tetragonal La7Ni2Ag in P4/mbm by ML-DFT-r2SCAN => cohesive energy (E_coh) 4.1 eV atom⁻¹
orthorhombic KNiFeF6 in Imma by ML-r²SCAN+U shifted to the HSE06 gap => index of refraction at 589 nm 1.5
orthorhombic Na2SiOS2 in Cmc21 by ML-r²SCAN shifted to the HSE06 gap => E_onset (direct absorption, α = 10/μm) 5.6 eV
orthorhombic Hf3Ag in Pnma by ML-DFT-r2SCAN => imaginary part of the interband dielectric function at 0.75 eV 51
orthorhombic Ni4Rh in Immm by ML-DFT-r2SCAN => imaginary part of the interband dielectric function at 5 eV 4.6
Rh2P(100)/ZrSiS(001) by ML-r²SCAN+rVV10 => shortest nearest-neighbor distance across the interface 2.3 Å
monoclinic Ce3HCl3 in P21/m by ML-DFT-r2SCAN => magnetic polarization J 0.07 T
orthorhombic BaFeNi4 in Cmcm by ML-DFT-r2SCAN => real dielectric function ε1(633 nm) -4
orthorhombic BaZrSe3 in Pba2 by ML-r²SCAN+rVV10 => elastic tensor component C13 33 GPa
cubic NbNiRhZn in F-43m by ML-DFT-r2SCAN => mean imaginary part of the interband dielectric function from 800 to 2500 nm 44
hexagonal LaTaMnCo6Si2Ni3 in P-6m2 by ML-DFT-r2SCAN => Fermi-level density of states 0.58 per eV per atom
Cs3Gd2YIr6N8 in P4/mmm by ML-r²SCAN+rVV10 => elastic modulus (E) 115 GPa